Q: What does ML-r2SCAN meta-GGA give for O8 Po1 S2 (Pnma)?
A: The ε_elec from r2SCAN is 3.41.

Task: estimate the ML-r2SCAN meta-GGA result for Au3 Br1 K1 O15 Ta3 U1 (P-1).
Answer: ε_elec from r2SCAN 5.17

Task: estimate the ML-r2SCAN meta-GGA result for Al2 Ho2 O7 Sr1 (P-3m1).
Answer: ε_elec from r2SCAN 3.49

Task: estimate the ML-r2SCAN meta-GGA result for CaBi2Ta2O9 (Cmc21).
Answer: electronic contribution to the dielectric constant 5.06

Task: estimate the ML-HSEsol result for stannum indium sulfide (In4SnS8) (R3m).
Answer: electronic contribution to the dielectric constant 6.25

Q: What does ML-HSE06 hybrid DFT give for CuScF6 (Cm)?
A: The electronic contribution to the dielectric constant is 2.80.

Q: What does ML-HSE06 hybrid DFT give for TlCa3InTe4 (P-3m1)?
A: The electronic contribution to the dielectric constant is 7.91.

Task: estimate the ML-r2SCAN meta-GGA result for K2Cr2US6 (C2/m).
Answer: electronic contribution to the dielectric constant 5.97

Task: estimate the ML-r2SCAN meta-GGA result for F24 Ra4 Sn3 Ti1 (Pccm).
Answer: ε_elec from r2SCAN 2.32

Q: What does ML-r2SCAN meta-GGA give for Rb2 S1 Se2 V1 (C2/m)?
A: The electronic contribution to the dielectric constant is 4.19.

Task: estimate the ML-r2SCAN meta-GGA result for Cd2 Lu2 O5 (Pnma).
Answer: electronic contribution to the dielectric constant 4.29

Task: estimate the ML-r2SCAN meta-GGA result for As1 S2 Te1 (P1).
Answer: ε_elec from r2SCAN 6.72

Task: estimate the ML-r2SCAN and r2SCAN+rVV10 result for Al1 Ba2 F1 O3 (P4/nmm).
Answer: electronic contribution to the dielectric constant 3.45

Q: What does ML-HSE06 hybrid DFT give for Al1 Dy1 O4 Sr1 (Pccn)?
A: The electronic contribution to the dielectric constant is 3.45.

Task: estimate the ML-r2SCAN meta-GGA result for Al1 O7 P2 Rb1 (P-1).
Answer: electronic contribution to the dielectric constant 2.49

Task: estimate the ML-r2SCAN and r2SCAN+rVV10 result for Dy1 Rb1 Se2 (R-3m).
Answer: electronic contribution to the dielectric constant 5.00

Q: What does ML-r2SCAN meta-GGA give for Hf1 Se3 Sn1 (Pmc21)?
A: The electronic contribution to the dielectric constant is 9.7.

Q: What does ML-HSE06, on the structure from r2SCAN give for Gd2 O2 Se3 V2 (C2/m)?
A: The ion-clamped dielectric constant from the HSE06 hybrid functional is 6.86.

Q: What does ML-r2SCAN meta-GGA give for N2 Ra1 Ti1 (P21/c)?
A: The ε_elec from r2SCAN is 6.84.

Task: estimate the ML-HSE06 hybrid DFT result for langasite (La3Ga5SiO14) (P3).
Answer: electronic contribution to the dielectric constant 3.50

Task: estimate the ML-r2SCAN and HSE06 result for Ca2 La2 O3 S2 (I4/mmm).
Answer: electronic contribution to the dielectric constant 4.42

Task: estimate the ML-HSE06 hybrid DFT result for Mg1 P4 Si2 Sr1 (I-4).
Answer: electronic contribution to the dielectric constant 8.2

Q: What does ML-r2SCAN meta-GGA give for sodium tetrafluoroberyllate (Na2BeF4) (Pnma)?
A: The ε_elec from r2SCAN is 1.86.

Q: What does ML-HSE06 hybrid DFT give for Al3 Ca1 F12 N1 O1 (R3m)?
A: The electronic contribution to the dielectric constant is 1.94.

Task: estimate the ML-r2SCAN meta-GGA result for Al1 Be1 Cu1 Si2 Te7 (P31).
Answer: ε_elec from r2SCAN 8.8

Task: estimate the ML-r2SCAN and r2SCAN+rVV10 result for Am1 H5 N1 O10 P3 (P-1).
Answer: electronic contribution to the dielectric constant 2.78

Task: estimate the ML-r2SCAN meta-GGA result for Mg1 O6 Sn1 Sr3 (R-3c).
Answer: electronic contribution to the dielectric constant 3.53

Q: What does ML-HSE06 hybrid DFT give for HgAl2S4 (I-4)?
A: The electronic contribution to the dielectric constant is 5.07.

Q: What does ML-r2SCAN meta-GGA give for Ga2 O11 Pt4 (P21/c)?
A: The ε_elec from r2SCAN is 7.99.

Task: estimate the ML-HSE06 hybrid DFT result for Mn1 Na4 O6 Sb1 (P1).
Answer: electronic contribution to the dielectric constant 3.32

Task: estimate the ML-r2SCAN+U and HSE06 result for Cu2 F6 Ni1 (C2/m).
Answer: electronic contribution to the dielectric constant 2.48

Task: estimate the ML-r2SCAN meta-GGA result for RbBi3O4Br2 (R3).
Answer: ε_elec from r2SCAN 4.57